Every entry in this file is a machine-learned estimate of what the listed functional would return, not a calculated or measured result. Some random noise has been added.

Note that the ML-predicted r2SCAN interface segregation energy (lowest-energy interface site minus semiconductor bulk site) for Ga on a host lattice site placed at the Sn (white tin)-on-Si(001) interface (remark: an idealized interface) is about -0.57 eV.
The table lists the ML-predicted r2SCAN interface segregation energy (referenced to the dopant inside the semiconductor, negative if the best interface site attracts it) for S substituting for Si where Li meets Si(111) (remark: an idealized interface) as -3.1 eV.
The table lists the ML-predicted r2SCAN segregation energy (dopant energy at the best interface site minus that inside the semiconductor) for GdSi2 (ThSi2 type) on Ge(001) with interstitial Pt at the interface (remark: an idealized interface) as about -3.48 eV.
As for C at an interstitial site at the interface between Ti2In5 and SiGe(001) (remark: an idealized interface), the dopant segregation energy (best interface site relative to the semiconductor interior, negative if the interface is preferred) with ML-predicted r2SCAN comes out at -3.3 eV.
